Estimated by a model fitted to DFT

With ML-estimated r²SCAN+rVV10, we obtain for P63/mmc Nb4AlC3(0001) on P63/mcm Y5Si3(0001) a W_sep of 3.32 J/m^2.
Calculations on Ce (001) on top of KCl (110) with ML-estimated r²SCAN+rVV10 (remark: this method failed a lab check: a work of adhesion's change between two substrates) yield a W_sep of 0.53 J/m^2.
With ML-estimated r²SCAN+rVV10, we obtain for cubic Ni3Ge (110)/anticotunnite Cs2S (100) (remark: this method failed a lab check: work of separation) a W_sep of 0.58 J/m^2.
Calculations on tetragonal CuGaS2 (101)/tetragonal CuAlS2 (101) with ML-estimated r²SCAN+rVV10 yield a W_sep of 1.77 J/m^2.
Calculations on R-3m MoB2(10-14) on Pm-3m TbMg(100) with ML-estimated r²SCAN+rVV10 yield a W_sep of 3.28 J/m^2.
Calculations on inverse perovskite Ti3InN (111)/cubic CaF2 (111) with ML-estimated r²SCAN+rVV10 (remark: this method failed a lab check: work of separation) yield a W_sep of 0.85 J/m^2.
With ML-estimated r²SCAN+rVV10, we obtain for α-Ta (110)/tetragonal InGaSb2 (112) [zincblende (110)] (remark: this method failed a lab check: work of separation) a W_sep of 2.39 J/m^2.
Calculations on Sn(100) on Al-ended Ti3AlC2(0001) (312 MAX structure) with ML-estimated r²SCAN+rVV10 (remark: this method has passed no lab check, and failed one on pairs that react) yield a W_sep of 1.53 J/m^2.
With ML-estimated r²SCAN+rVV10, we obtain for fcc Cu (111)/rhombohedral NaN3 (01-12) (remark: this method failed a lab check: work of separation) a W_sep of 0.5 J/m^2.
With ML-estimated r²SCAN+rVV10, we obtain for NiAs-type RhTe (10-11)/hexagonal LaGa2 (0001) a W_sep of 2.9 J/m^2.
Calculations on orthorhombic BaMgF4 (010)/orthorhombic PrScO3 (001) with ML-estimated r²SCAN+rVV10 yield a W_sep of 1.02 J/m^2.
Calculations on orthorhombic PdSe2 (001)/α-NdB3O6 (10-1) with ML-estimated r²SCAN+rVV10 yield a W_sep of 0.35 J/m^2.
With ML-estimated r²SCAN+rVV10, we obtain for antiferroelectric PbZrO3 (011)/tetragonal YPO4 (100) a W_sep of 0.88 J/m^2.
Calculations on tetragonal TaRu (110)/tetragonal TiAl3 (112) with ML-estimated r²SCAN+rVV10 yield a W_sep of 4.17 J/m^2.
Calculations on hexagonal Zr5Ge3 (10-10)/cubic ZrRh3 (110) with ML-estimated r²SCAN+rVV10 yield a W_sep of 4.94 J/m^2.
With ML-estimated r²SCAN+rVV10, we obtain for monoclinic Ga2O3 (100)/spinel ZnRh2O4 (100) a W_sep of 1.37 J/m^2.
With ML-estimated r²SCAN+rVV10, we obtain for orthorhombic RbO (001)/half-Heusler LiAlSi (110) a W_sep of 0.29 J/m^2.
With ML-estimated r²SCAN+rVV10, we obtain for hexagonal YSi2 (10-11)/body-centered cubic Li (110) a W_sep of 1.47 J/m^2.
Calculations on orthorhombic Ag3AsS4 (010)/tetragonal Ag2BaGeS4 (110) with ML-estimated r²SCAN+rVV10 yield a W_sep of 0.53 J/m^2.
With ML-estimated r²SCAN+rVV10, we obtain for Pm-3n Nb3Sn(100) on P63/mmc LiO(11-20) (remark: this method failed a lab check: work of separation) a W_sep of 5.99 J/m^2.
With ML-estimated r²SCAN+rVV10, we obtain for rhombohedral NiCl2 (0001)/hexagonal PbI2 (0001) [4H polytype] a W_sep of 0.18 J/m^2.
With ML-estimated r²SCAN+rVV10, we obtain for V (110) on top of Si-terminated RuSi (111) (remark: this method has passed no lab check, and failed one on pairs that react) a W_sep of 4.5 J/m^2.
Calculations on Pbcn FeAl3Si2(001) on Pm-3m RbAu(110) with ML-estimated r²SCAN+rVV10 (remark: this method failed a lab check: work of separation) yield a W_sep of 1.62 J/m^2.
Calculations on cubic PtSn2 (111)/WC-type ZrTe (10-10) with ML-estimated r²SCAN+rVV10 yield a W_sep of 0.59 J/m^2.
Calculations on Pbcn Mo2C(010) on R-3m B6O(0001) with ML-estimated r²SCAN+rVV10 (remark: this method failed a lab check: work of separation) yield a W_sep of 4.57 J/m^2.
With ML-estimated r²SCAN+rVV10, we obtain for hexagonal Ti2AlC (0001)/rhombohedral MgCN2 (01-12) (remark: this method failed a lab check: work of separation) a W_sep of 1.76 J/m^2.
Calculations on tetragonal Mo3B2 (100)/cubic FeNi3 (100) with ML-estimated r²SCAN+rVV10 yield a W_sep of 4.89 J/m^2.
Calculations on Re (0001) on top of Mg-terminated KMgF3 (001) with ML-estimated r²SCAN+rVV10 (remark: this method failed a lab check: a work of adhesion's change between two substrates) yield a W_sep of 0.54 J/m^2.
With ML-estimated r²SCAN+rVV10, we obtain for trigonal Ti3O (0001)/cubic YPt3 (111) a W_sep of 5.19 J/m^2.
Calculations on C2/m CuAl(10-1) on Cmcm ScGe(001) with ML-estimated r²SCAN+rVV10 yield a W_sep of 2.42 J/m^2.
Calculations on anti-ThCr2Si2-type Gd2BiO2 (001)/cubic ZrRu (111) with ML-estimated r²SCAN+rVV10 yield a W_sep of 3.32 J/m^2.
With ML-estimated r²SCAN+rVV10, we obtain for Fm-3m TbN(100) on P-421m AgYTe2(001) a W_sep of 0.73 J/m^2.